ML estimates:

We ran ML-r²SCAN+rVV10 on the (0 1 0) face of RbCeAuTe3 in No. 31 and found that its ionization energy is 3.3 eV.
When the (0 0 1) face of MgBe3S4 in No. 121 is calculated with ML-r²SCAN, the ionization energy is 6.5 eV.
We ran ML-r²SCAN on the (1 0 0) face of SmLaBe2O5 in No. 14 (remark: 4f levels left out) and found that its ionization energy is 5.3 eV.
We ran ML-r²SCAN on the (10-1) surface of Al4Ti3O12 in C2/m and found that its ionization energy is 7.2 eV.